Learned estimates of DFT results for known or invented materials:

According to ML-r2SCAN+rVV10, amorphous Hf0.41Al0.41Y0.18O1.705 (remark: a learned potential made the glass) has a gravimetric density of 6.52 g/cm3. According to ML-r2SCAN+rVV10, amorphous Nb0.27As0.17Se0.56 (remark: a learned potential made the glass) has a gravimetric density of 4.94 g/cm3. At the ML-r2SCAN+rVV10 level, amorphous Si0.12As0.39Sb0.49 (remark: a learned potential made the glass) shows a gravimetric density of 5.40 g/cm3. At the ML-r2SCAN+rVV10 level, amorphous Ge15S51Te34 (remark: a learned potential made the glass) shows a gravimetric density of 3.87 g/cm3.